Rough figures, taken from calculations and perturbed at random.

Question: For C on N's site next to O on N's site in beta-Si3N4 (P63/m), what is the transition level above valence band (+2/+1) in approximate r2SCAN meta-GGA? Answer: 0.11 eV.
If approximate PBE0 is used for a vacancy–germanium defect pair (V_La–Ge_La) in hexagonal lanthanum oxide (P-3m1) (remark: the host may rearrange around Ge_La–v_La(-4); Ge_La–v_La(-4) may not be converged; some electrons of Ge_La–v_La(-6) may be the host's own; Ge_La–v_La(-6) may not be converged; Ge_La–v_La can rearrange into a lower defect; the host may rearrange around Ge_La–v_La(-6)), the resulting transition level above valence band (-4/-6) is about 5.3 eV.
In approximate PBE0, the transition level above valence band (+2/0) associated with a titanium–sulfur defect pair (Ti_Hf–S_O) in monoclinic hafnium oxide is about 2.36 eV.
The short answer is that the approximate r2SCAN meta-GGA transition level above valence band (+2/+1) for a nitrogen–arsenic defect pair (N_C–As_Si) in 4H-silicon carbide is 1.2 eV.
For the transition level above valence band (+1/0) for an oxygen–nitrogen defect pair (O_N–N_B) in hexagonal boron nitride, the approximate PBE0 value is about 2.04 eV.
With the approximate HSE06 hybrid DFT functional, the transition level above valence band (+1/0) for an oxygen-on-phosphorus substitution in indium phosphide (InP) works out to 1.64 eV.
At the approximate HSE06 hybrid DFT level, the transition level above valence band (0/-1) for a vacancy–rhenium defect pair (V_W–Re_W) in 2H-tungsten disulfide (P6₃/mmc) is about 0.34 eV.
In this work, the transition level above valence band (+1/0) for a carbon–boron defect pair (C_O–B_Si) in low quartz (silica) at the approximate r2SCAN meta-GGA level is about 2.10 eV.
Checked the approximate r2SCAN meta-GGA transition level above valence band (+3/+1) for a vacancy of O next to interstitial H in HfO2 (Pca21) (remark: the atom fills the vacancy) and got about 1.55 eV.
